| crystal | space group | system | method | remark | result |
|---|---|---|---|---|---|
| tetragonal AgGa₃As₂Te₂ | No. 115 | interstitial Ag diffusion, ion charge: 1, path: the easiest | ML-r2SCAN+rVV10 on a learned potential's paths | - | migration energy 0.13 eV |
| hexagonal MnGa₆Al | No. 187 | - | ML-r²SCAN | - | plasma energy ħω_p 5.02 eV |
| rhombohedral antimony | No. 166 | single indium impurity atom | ML-r2SCAN+rVV10 | - | dissolution energy from the elemental solute 0.12 eV |
| tetragonal Sr₃In₂O₆ | No. 139 | Sn(In) center | ML-r2SCAN with HSE06 band edges | further charges may be stable | trap level Et − Ev (+/0) 2.34 eV |
| Li3SbO4 | P2/c | (10-1) surface | ML-r²SCAN | - | ionization energy 6.35 eV |
| monoclinic MnH₂Cl₄ | No. 12 | - | ML-r2SCAN+U+rVV10 | - | hole mass 3.04 m_e |
| FeB4 on InGaP2(001) | - | - | ML-r²SCAN | - | interface energy 1.66 J m-2 |
| BiScO₃–KNbO₃ heterointerface grown on K₀.₅Na₀.₅NbO₃(001) | - | - | an ML model of a dielectric-dependent hybrid + spin-orbit coupling | this method failed a lab check | ΔEv (BiScO₃ relative to KNbO₃) 0.76 eV |
| amorphous Zr0.8Y0.2O1.38N0.35 on GaN | - | - | ML-r2SCAN with hybrid band edges | a learned potential made the glass; this method failed a lab check | conduction-band offset ΔEc (Zr₀.₈Y₀.₂O₁.₃₈N₀.₃₅ relative to GaN) 0.93 eV |
| Y6ZnPt4 | P21/m | - | ML-r²SCAN | - | plasma energy ħω_p 2.39 eV |
| rhombohedral Sr₆GdGa(BO₃)₆(0001) surface | No. 148 | from the bulk band edges | ML-r²SCAN | - | ionization energy 5.75 eV |
| orthorhombic La₃Ni | No. 63 | - | ML-r²SCAN | - | plasma energy ħω_p 2.60 eV |
| orthorhombic CoPtGa₂O₆ | No. 55 | - | ML-r2SCAN+U | - | hole mass 4.9 m_e |
| tetragonal ordered Ba₀.₀₅Sr₀.₉₅ | No. 123 | - | ML-r²SCAN | - | plasma energy ħω_p 2.29 eV |
| (Ag,Nd)Ox-inserted amorphous SiO₂/HfO₂ (inserted cations: 50% Ag, 50% Nd) | - | - | ML-r²SCAN | a learned potential made the glass; this method failed a lab check; the HfO2 is largely crystalline | shift in threshold voltage -0.855 V |
| monoclinic Ca₂Mn(PO₄)(P₂O₇) | No. 14 | (011) facet, from the bulk band edges | ML-r2SCAN+U | - | ionization energy 7.34 eV |
| monoclinic LiCeCl₅ | No. 15 | - | ML-HSE | - | predicted band-gap energy 2.81 eV |
| rhombohedral NaDyS₂(101̄4) surface | No. 166 | from the bulk band edges | ML-HSE | 4f levels left out | ionization energy 5.79 eV |
| interface between ScPd and InGaAs₂(110) | - | - | ML-r²SCAN | - | interface energy -0.09 J m-2 |
| tetragonal W₂AlSi₃ | No. 99 | - | ML-r²SCAN | - | E_form -0.26 eV/atom |
| monoclinic Mg₆SSe₅ | No. 12 | - | ML-r2SCAN+rVV10 | without LO-TO splitting | ω_max(Γ) 322 cm-1 |
| interface between Ti₃Rh₅ and CdTe(110) | - | - | ML-r2SCAN with HSE06 band edges | this method failed a lab check | electron Schottky barrier 0.07 eV |
| trigonal Cr₃MoGe₂(011̄2) surface | No. 164 | - | ML-r²SCAN | - | work function Φ 4.52 eV |
| Zn(0001) bonded to TiC(001) | - | - | ML-r2SCAN+rVV10 | this method failed a lab check | work of separation (WoS) 1.53 J m-2 |